{"formula": "P21/m ZrTe3(001) on P-4m2 AlInP2(100) [zincblende (110)]", "xc": "ML-r2SCAN+rVV10", "remark": "this method failed a lab check", "W_sep [J/m2]": 0.32}
{"formula": "amorphous Zr54Ca46 oxide", "xc": "ML-r2SCAN with HSE06's shift", "remark": "a learned potential made the glass; this method failed a lab check", "estimated Tauc gap [eV]": 5.28}
{"formula": "a-CaTiO₃ on single-layer MoS₂", "xc": "ML-r2SCAN with hybrid band edges", "remark": "a learned potential made the glass; this method failed a lab check", "conduction band offset (CaTiO₃ relative to MoS₂) [eV]": 2.54}
{"formula": "Ba4Au3In", "sg": "Pmm2", "xc": "ML-r2SCAN", "formation enthalpy [eV atom⁻¹]": -0.69}
{"formula": "BaSi2Te5", "sg": "Fd-3m", "case": "Ba on Te's site", "xc": "ML-r2SCAN+rVV10 with HSE06 band edges", "remark": "further charges may be stable", "transition level ε(+/0) measured from the VBM [eV]": 0.92}
{"formula": "non-crystalline GeTeSeS (atomic ratio Ge:Te:Se:S = 21:27:44:8)", "xc": "ML-r2SCAN+rVV10", "remark": "a learned potential made the glass", "volumetric mass density [g/cm^3]": 4.49}
{"formula": "interface of SrₓCa₁₋ₓSnO₃ (x = 0.5) with LaLuO₃, strained to KNbO₃ (001)", "xc": "an ML model of a dielectric-dependent hybrid + SOC", "remark": "this method failed a lab check", "valence band offset ΔEv (positive if lower in LaLuO₃) [eV]": -1.28}
{"formula": "BeSiSb₂", "sg": "P-4m2", "xc": "ML-r2SCAN+rVV10", "modulus of rigidity (G) [GPa]": 44.7}
{"formula": "a-Ti₀.₆Sc₀.₄O₁.₈ on single-layer MoS₂", "xc": "ML-r2SCAN with hybrid band edges", "remark": "a learned potential made the glass; this method failed a lab check", "conduction band offset (Ti₀.₆Sc₀.₄O₁.₈ relative to MoS₂) [eV]": 1.09}
{"formula": "a-FePbB (atomic ratio Fe:Pb:B = 56:23:21)", "xc": "ML-r2SCAN", "remark": "a learned potential made the glass; the modulus is about 15% above a fully relaxed glass's", "elastic modulus [GPa]": 78}
{"formula": "Pm-3m KMgF3(100) on I-42m Zr3GeO8(001)", "xc": "ML-r2SCAN+rVV10 with HSE06 band edges", "valence band offset ΔEv (positive if lower in Zr₃GeO₈) [eV]": -1.60}
{"formula": "Co₂₁B₆P₂", "sg": "Fm-3m", "case": "(111) slab", "xc": "ML-r2SCAN", "adsorption energy E_ads of H at the r2SCAN level [eV]": -0.65}